cubic CaSe in #225, Sm replacing Ca, in the growth environment that most promotes this defect by ML-r²SCAN+rVV10 with HSE06 band edges (remark: further charges may be stable) => defect formation enthalpy with the Fermi energy at midgap -0.83 eV
monoclinic Sr3Si2As4 in #15, Mo replacing As, in the growth environment that most promotes this defect by ML-r²SCAN+rVV10 with HSE06 band edges (remark: further charges may be stable) => defect formation enthalpy with the Fermi energy at midgap 3.58 eV
monoclinic Pb2NbO8Se2Cl in #4, interstitial H atom, in the growth environment that most promotes this defect by ML-r²SCAN with HSE06 band edges (remark: further charges may be stable) => defect formation enthalpy with the Fermi energy at midgap 0.22 eV
tetragonal GaK2BSe4 in #82, K vacancy, in the growth environment that most promotes this defect by ML-r²SCAN with HSE06 band edges (remark: further charges may be stable) => defect formation enthalpy with the Fermi energy at midgap -0.36 eV
half-Heusler AlLiGe, Ga replacing Ge, in the growth environment that most promotes this defect by ML-r²SCAN with HSE06 band edges (remark: further charges may be stable) => defect formation enthalpy with the Fermi energy at midgap 0.07 eV
tetragonal BiAl2P in #122, interstitial Cl atom by an ML model of the study of a defect (r²SCAN+rVV10, against HSE06's band edges) (remark: further charges may be stable) => energy of formation of the defect with the Fermi energy at the gap centre, in the growth limit that favours it 2.78 eV
alpha-Mg2GeO4, Sc replacing Mg, in the growth environment that most promotes this defect by ML-r²SCAN with HSE06 band edges (remark: further charges may be stable) => defect formation enthalpy with the Fermi energy at midgap -0.35 eV
trigonal InGeSe3 in #162, interstitial Mg atom by an ML model of the study of a defect (r²SCAN+rVV10, against HSE06's band edges) (remark: further charges may be stable) => energy of formation of the defect with the Fermi energy at the gap centre, in the growth limit that favours it 0.16 eV
orthorhombic InNaSb4 in #62, Ge replacing Sb, in the growth environment that most promotes this defect by ML-r²SCAN+rVV10 with HSE06 band edges (remark: further charges may be stable) => defect formation enthalpy with the Fermi energy at midgap 0.32 eV
rhombohedral AlNdO3, Mn replacing Al by an ML model of the study of a defect (r²SCAN, against HSE06's band edges, with one trapped carrier's self-interaction removed) (remark: further charges may be stable) => energy of formation of the defect with the Fermi energy at the gap centre, in the growth limit that favours it 0.17 eV
monoclinic HfCrCuS4 in #8, S vacancy, in the growth environment that most promotes this defect by ML-r²SCAN with HSE06 band edges (remark: further charges may be stable) => defect formation enthalpy with the Fermi energy at midgap 2.13 eV
BaAsSe3 in P21/c, N on Se's site, in the growth that favours it most by ML-r²SCAN+rVV10 with HSE06 band edges (remark: further charges may be stable) => defect formation enthalpy with the Fermi energy at midgap 3.33 eV
trigonal Ca3H6O11 in #164, O vacancy, in the growth environment that most promotes this defect by ML-r²SCAN with HSE06 band edges (remark: further charges may be stable) => defect formation enthalpy with the Fermi energy at midgap 0.60 eV
orthorhombic BaCO3 in #62, interstitial H atom, in the growth environment that most promotes this defect by ML-r²SCAN with HSE06 band edges (remark: further charges may be stable) => defect formation enthalpy with the Fermi energy at midgap 1.73 eV
orthorhombic Bi2Li2TeSO9 in #39, Bi vacancy, in the growth environment that most promotes this defect by ML-r²SCAN+rVV10 with HSE06 band edges (remark: further charges may be stable) => defect formation enthalpy with the Fermi energy at midgap 1.85 eV
tetragonal TiSr2O4 in #139, Cl replacing O, in the growth environment that most promotes this defect by ML-r²SCAN with HSE06 band edges (remark: further charges may be stable) => defect formation enthalpy with the Fermi energy at midgap -0.72 eV
triclinic AlAgO2 in #1, Mg replacing Al by an ML model of the study of a defect (r²SCAN+rVV10, against HSE06's band edges) (remark: further charges may be stable) => energy of formation of the defect with the Fermi energy at the gap centre, in the growth limit that favours it 0.94 eV
hexagonal Y2Mg3N4 in #194, C replacing N by an ML model of the study of a defect (r²SCAN, against HSE06's band edges) (remark: further charges may be stable) => energy of formation of the defect with the Fermi energy at the gap centre, in the growth limit that favours it 1.89 eV
triclinic Al2Zn3CdAg2S8 in #1, Cd-on-Zn antisite defect, in the growth environment that most promotes this defect by ML-r²SCAN with HSE06 band edges (remark: further charges may be stable) => defect formation enthalpy with the Fermi energy at midgap 0.02 eV
tetragonal CaLi2GeO4 in #121, Cu replacing Li, in the growth environment that most promotes this defect by ML-r²SCAN with HSE06 band edges (remark: further charges may be stable) => defect formation enthalpy with the Fermi energy at midgap 0.51 eV
Zn4O(AsO4)2 in P21/c, interstitial H, in the growth that favours it most by ML-r²SCAN with HSE06 band edges (remark: further charges may be stable) => defect formation enthalpy with the Fermi energy at midgap -0.05 eV
triclinic Al8In3LuP12 in #1, Al vacancy, in the growth environment that most promotes this defect by ML-r²SCAN with HSE06 band edges (remark: further charges may be stable) => defect formation enthalpy with the Fermi energy at midgap 3.24 eV
orthorhombic Mg2SiO4 in #62, interstitial Cl atom by an ML model of the study of a defect (r²SCAN, against HSE06's band edges) (remark: further charges may be stable) => energy of formation of the defect with the Fermi energy at the gap centre, in the growth limit that favours it 5.37 eV
triclinic NbSe2Br2 in #2, Zr replacing Nb by an ML model of the study of a defect (r²SCAN+rVV10, against HSE06's band edges) (remark: further charges may be stable) => energy of formation of the defect with the Fermi energy at the gap centre, in the growth limit that favours it 0.50 eV